Estimated by a model fitted to DFT

surrogate HSE06 run on α-quartz SiO2, As in place of one Si atom paired with Nb replacing a Si atom finished: defect-pair binding energy for As_Si(-1) + Nb_Si(+1) → As_Si–Nb_Si(0) = 2.24 eV